formula; space group; case; method; remark; result
AlAs0.8125P0.1875/InAs on InP(001); -; -; ML-HSE06 + spin-orbit coupling; this method failed a lab check; conduction band offset ΔE_c (positive if lower in AlAs0.8125P0.1875) -0.69 eV
CdGeP2; I-42d; germanium–cadmium anti-site defect pair, charge: 0; ML-r2SCAN+rVV10; -; formation energy of a close antisite pair 1.43 eV
amorphous arsenic-selenium (12 at.% As and 88 at.% Se); -; -; ML-r2SCAN+D3; a learned potential made the glass; estimated band gap excluding tail states 1.62 eV
Cu(111) on Zr-ended ZrB2(0001) (aluminium diboride structure); -; -; ML-r2SCAN+rVV10; this method failed a lab check; work of separation 4.09 J m-2
interface between Pd (111) and TaN-terminated Ta2N (−12−11); -; -; ML-r2SCAN+rVV10; this method failed a lab check; work of separation 4.59 J m-2
WCo3; P63/mmc; neutral Co vacancy (V_Co), cobalt-rich environment; ML-r2SCAN; -; formation enthalpy 2.05 eV
MgH2O5; P-1; -; ML-r2SCAN; -; B_0 36.7 GPa
Mg10Ni3O16 (40-1) surface; C2/m; -; ML-r2SCAN; -; E_surf 1.42 J m-2